Estimates, from a fitted model

Columns: ML-estimated shear modulus μ [gigapascals]; ML-estimated heat of formation [eV/atom]; ML-estimated volume modulus [GPa]
SrMg6Ni2O9: 100, -2.64, 140
Hf2Pb5O9: 28, -2.08, 43
LiYCl4: 11, -2.45, 29
Al0.469Ga0.201S2: 15, -0.78, 24
GdCa3Si3AsO13: 49, -3.17, 120
HgSnF3: 12, -2.00, 27
V3InN: 73, -0.60, 170
TlBr3 (thallic bromide): 5.7, -0.58, 13
H14N19: 5.3, 0.19, 9
GaNiIr: 71, -0.36, 220
H8Hf3BrP: 42, -0.66, 65
Hf3Si0.8Ge0.2C2: 130, -0.98, 190
Mn2Ge7S2O7: 24, -1.24, 48
Ni2PtO4: 73, -1.04, 190
NbTiV0.75Ge0.25: 62, -0.21, 150
CaBa2AlP3: 28, -1.21, 46
TmZnGe0.62Si0.38: 58, -0.67, 90
EuCoO3: 90, -2.42, 180
tetragonal ErAl10.7Mn1.3 [I4/mmm]: 58, -0.22, 90
Cs5Ge2PO9: 15, -2.23, 37
ZrSMn: 75, -1.16, 120
CCr2: 140, -0.16, 240
Tl2Re3Br14: 6.6, -0.57, 13
Eu0.6Tb0.4I2: 9, -1.76, 19